Machine-learning estimates, not calculations

Within ML-predicted hybrid DFT (HSE06), beryllium diffusing interstitially in cubic BAs in F-43m, No. 216 (zinc-blende, q=0) is found to have a migration barrier of 1.15 eV.

Within ML-estimated DFT (r2SCAN), nitrogen diffusing interstitially in monoclinic ZrO2 in P2_1/c, No. 14 (monoclinic, q=-1) is found to have a migration barrier of 2.02 eV.

Vacancy-mediated germanium diffusion on the beryllium sublattice in hexagonal BeO in P6_3mc, No. 186 (wurtzite, q=0) was studied in ML-estimated DFT (r2SCAN), where its migration barrier equals 2.36 eV.

Within ML-DFT (r2SCAN), titanium diffusing interstitially in cubic SiC in F-43m, No. 216 (3C, q=+2) is found to have a migration barrier of 2.25 eV.